Learned estimates of DFT results for possibly hypothetical materials (not first-principles results).

ML-r²SCAN run on Ga5 Pd1 Tm3 (space group P-62m, No. 189) finished: interband ε2 (1 eV) = 26
ML-r²SCAN+rVV10 run on B1 Se3 Te3 Y8 (space group R-3m, No. 166) finished: elastic constant (C11) = 119 GPa
ML-r²SCAN+rVV10 run on Au2 B3 Mo2 Sn2 Te3 (space group P2_1/m, No. 11) finished: volume = 20 Å³/atom
ML-r²SCAN run on MgTaAgIr7Au2 (space group R3c) finished: absorption of a small sphere in water (700 to 1350 nm) = 3.2 μm²/μm³
ML-r²SCAN+rVV10 run on a-Hf0.63Zr0.13H0.24 (2.089 g/cm3) (remark: a learned potential made the glass; the potential biases the coordination) finished: mean coordination = 8
ML-r²SCAN run on Pd3 Si4 Y2 Zn1 (space group P-4m2, No. 115) finished: rms Fermi velocity = 7.3 ×10⁵ m/s
ML-r²SCAN run on Ca3Co2Zn9 (space group Pbam) finished: interband ε2 (0.5 eV) = 91
ML-r²SCAN run on In2 Mg1 Sn2 (space group P4/mbm, No. 127) finished: lowest plasma frequency = 5.8 eV